Estimates, from a fitted model

# ML-estimated thermal conductivity [W/(cm K)]; ML-estimated bulk modulus [GPa]; ML-estimated atomic volume [Å³]
Lu3Fe5O12: 0.058, 163, 11.62
AgAsAu2: 0.15, 99, 18.11
DyGePd: 0.12, 114, 19.06
AgH: 0.035, 55, 11.25
Ga2W3S12 (space group C2/c, No. 15): 0.029, 16.7, 24.9
Y3Fe3TeO12: 0.037, 174, 11.92
Zr5NiSb3 (space group P63/mcm, No. 193): 0.09, 118, 20.6
Zn0.61Fe0.39Se: 0.033, 55, 22.2
SmBiTe2O9: 0.015, 101, 13.56
HfZn2N2: 0.061, 163, 11.99
Pd0.0224Zr1.0976Ir0.98Sb0.9: 0.08, 158, 20.4
NiSb3: 0.21, 88, 23.1
Li2ZrWO6: 0.034, 122, 10.68
GdBi0.9Sb0.1: 0.020, 58, 31.5
KMg9AlCd3Te14: 0.014, 34.9, 33.1
Y2CdIn4P4S4: 0.020, 59, 23.6
Si9H14Br: 0.038, 13.0, 15.60
Fe0.792Ba0.198O: 0.027, 103, 13.12
BiPdSeO: 0.013, 93, 17.86
Ni2Co4ZnS9: 0.040, 109, 15.22
CaMg0.25Cu0.75Si4O10: 0.034, 88, 12.67
Si0.4Ge0.6B3: 0.24, 140, 10.51
Nd3B5O12: 0.044, 150, 10.85
IrAsS: 0.15, 183, 16.06